Pd3AgLa8Te4 (#166); ML-r2SCAN+rVV10; minimum unscreened ħω_p over polarizations: 1.87 eV